formula  symmetry  functional  estimated band gap [eV]
Li2CuTe  P-3  ML-HSE06  0.78
Ra5Ga6S14  Cmc21  ML-HSE06  3.30
RbZrSnF7  Pmna  ML-HSE06  5.32
Nb8Zr3SrC2N12  R-3m, no. 166  ML-HSE06  0.00
Hf14ZrNbO32  P1  ML-HSE06  2.11
PdMn2Te  I4/mmm, no. 139  ML-HSE06  0.00
AlHgAgTe3  Cm, no. 8  ML-HSE06  0.93
SnScSe  R-3, no. 148  ML-HSE06  0.00
K2Mg2(SO4)3  P213  ML-HSE06  7.67
ZnGe2Cl6  P-31m, no. 162  ML-HSE06  3.84
Sc12Se2S5O5  Pm, no. 6  ML-HSE06  0.00
AlRbF4  Pbcm, no. 57  ML-HSE06  9.37
Zr2CaSrO6  Pmc21, no. 26  ML-HSE06  5.57
Rb3As9P2  Pbcn  ML-HSE06  2.18
YRhF6  R-3  ML-HSE06  4.40
Tl3N2F9  P321, no. 150  ML-HSE06  4.91